Cs2KScF6(110) surface in I4/m, from the bulk band edges by ML-DFT-HSE06 -> ionization potential 8.62 eV
Al3ScO6(201) surface in P-42m, from the bulk band edges by ML-DFT-HSE06 -> ionization potential 7.95 eV
Na2IrAgH6(11-20) surface in P-3m1, from the bulk band edges by ML-DFT-HSE06 -> ionization potential 5.70 eV
Cs2CaTe2(112) surface in Ibam, from the bulk band edges by ML-r²SCAN+rVV10 -> ionization potential 3.78 eV
Ag3VO4 in C2/c, (31-1) surface, from the bulk band edges by ML-DFT-r2SCAN -> ionization potential 5.67 eV
AgBi6O4(PO4)4 in P-1, (001) surface, from the bulk band edges by ML-DFT-r2SCAN -> ionization potential 6.29 eV
SrAg2O2(100) surface in I41/amd, from the bulk band edges by ML-DFT-HSE06 -> ionization potential 4.84 eV
PdAlF5(11-1) surface in C2/c, from the bulk band edges by ML-DFT-HSE06 -> ionization potential 9.30 eV
Bi2SnS4(0001) surface in R-3m, from the bulk band edges by ML-DFT-HSE06 -> ionization potential 6.18 eV
SrI2O4 in I41/a, (100) surface, from the bulk band edges by ML-DFT-HSE06 -> ionization potential 6.64 eV
YOF(100) surface in Pnma, from the bulk band edges by ML-DFT-r2SCAN -> ionization potential 6.30 eV
ordered CdTe0.875Se0.125(110) surface in F-43m, from the bulk band edges by ML-r²SCAN+rVV10 -> ionization potential 5.59 eV
Be2ZrSe4(001) surface in I-42m, from the bulk band edges by ML-DFT-HSE06 -> ionization potential 6.30 eV
CsNbCu2O6(010) surface in Pmn21, from the bulk band edges by ML-DFT-HSE06 -> ionization potential 6.15 eV
MgGaCrS4(110) surface in Imma, from the bulk band edges by ML-DFT-r2SCAN -> ionization potential 6.08 eV
BaFe2OS2(101) surface in Pmmn, from the bulk band edges by ML-DFT-r2SCAN -> ionization potential 3.91 eV
Cs6Li3Ce3Mo2Br22(001) surface in P-1, from the bulk band edges by ML-DFT-HSE06 -> ionization potential 5.63 eV
SiO2(110) surface in P42/mnm, from the bulk band edges by ML-DFT-HSE06 -> ionization potential 9.81 eV
BaNi2(PO4)2(2-1-16) surface in R-3, from the bulk band edges by ML-r²SCAN+U -> ionization potential 7.39 eV
Eu2Ca2As2O in C2/m, (20-1) surface, from the bulk band edges by ML-DFT-r2SCAN -> ionization potential 2.22 eV
SrNiO3(0001) surface in R-3, from the bulk band edges by ML-r²SCAN+U -> ionization potential 3.92 eV
KRhSeS(01-18) surface in R3m, from the bulk band edges by ML-DFT-r2SCAN -> ionization potential 4.08 eV
Zn2AmO2N(100) surface in Cmc21, from the bulk band edges by ML-DFT-r2SCAN -> ionization potential 4.30 eV
SnTi2O6(001) surface in P4/nmm, from the bulk band edges by ML-DFT-r2SCAN -> ionization potential 6.87 eV